Output of a DFT surrogate for possibly hypothetical materials

formula; theory; density (d) [g/cm³]
amorphous Si83Al13Ti4 oxide; an ML model of a learned potential; 2.21
amorphous As35Sb19Te34S12; an ML model of a learned potential; 5.20